Machine-learning estimates, not calculations

At the ML-estimated DFT-HSE06 level, the vacancy-Li pair (Va_N–Li_Si) in β-silicon nitride shows a pairing energy (positive = bound) for neutral pair from neutral constituents of 5.32 eV.
According to ML-DFT-HSE06, the Li-C pair (Li_Al–C_O) in sapphire (aluminum oxide) (remark: shallow levels aren't counted) has a (4−/3−) level relative to the valence band maximum of 5.56 eV.
According to ML-predicted DFT-HSE06, the Na-In pair (Na_i–In_Hf) in baddeleyite-type hafnia has a pairing energy (positive = bound) for neutral pair from neutral constituents of 5.45 eV.
According to ML-estimated DFT-HSE06, Ar migration by the interstitial mechanism in Y2O3 (space group Ia-3) (bixbyite, charge -2) has a migration barrier of 1.69 eV.
At the ML-predicted DFT-r2SCAN level, diffusion of interstitial Br in α-quartz silica (space group No. 154) (q = +1) shows a migration barrier of 0.55 eV.
According to ML-estimated DFT-HSE06, the Ti-Be pair (Ti_Ga–Be_Ga) in wurtzite gallium nitride has a pairing energy (positive = bound) for (Be_Ga-Ti_Ga)^{×} formed from Be_Ga′ + Ti_Ga^{•} of 0.58 eV.
According to ML-predicted DFT-HSE06, the Si-B pair (Si_N–B_Al) in wurtzite aluminum nitride has a pairing energy (positive = bound) for (B_Al-Si_N)^{••} formed from B_Al^{×} + Si_N^{••} of 2.15 eV.
According to ML-DFT-HSE06, diffusion of interstitial Cu in diamond-cubic germanium (space group No. 227) (q = 0) has a migration barrier of 0.18 eV.